Machine-learning estimates (not calculations):

Calculations on the (010) surface of Ba6AlSi2BPd2 [Cm] with ML-DFT-r2SCAN yield a surface energy γ of 0.5 J/m2.
With ML-DFT-r2SCAN, we obtain for the (011) face of Rh$_{7}$Li$_{12}$Na$_{2}$O$_{18}$ [Amm2] a surface energy γ of 1.2 J/m2.